Machine-learning estimates for possibly hypothetical materials (not calculations):

Task: estimate the ML-r2SCAN+U result for HfNiCuO<sub>4</sub> in P4<sub>1</sub>22 (remark: without LO-TO splitting).
Answer: highest Γ-point phonon frequency 682 1/cm

Task: estimate the ML-DFT-r2SCAN result for Ba6Mg11F34 in P41 (remark: without LO-TO splitting).
Answer: highest Γ-point phonon frequency 558 1/cm